{"compound": "chromium(II) orthophosphate (Cr3(PO4)2)", "space_group": "P2_1/c", "method": "ML-r2SCAN+U, with HSE06's ε∞", "static k value": 6.7}
{"compound": "La6SbTe5", "space_group": "C2/m", "method": "ML-r2SCAN+rVV10", "E_form [eV atom⁻¹]": -1.81}
{"compound": "Si0.875Ge0.125/Si0.1875Ge0.8125 on Si0.25Ge0.75(110)", "method": "ML-HSE06 with spin–orbit coupling", "remark": "this method failed a lab check", "band offset VBM(first layer) − VBM(second layer) [eV]": -0.43}
{"compound": "Rh6RuZn3Mg2Y4", "space_group": "P1", "method": "ML-DFT-r2SCAN", "E_form [eV atom⁻¹]": -0.61}